Estimated by a model fitted to DFT

Task: estimate the estimated r2SCAN+rVV10 result for cubic YSe (100) on top of L12 CuAu3 (110).
Answer: work of separation (WoS) 2.11 J m-2

Q: What does estimated r2SCAN+rVV10 give for cubic Sr3SnO (100) on top of tetragonal Ni2B (110)?
A: The work of separation (WoS) is 2.52 J m-2.